1. hexagonal Ni4AlAs3 (No. 187): ML-r2SCAN estimated VBM–CBM gap 0.00 eV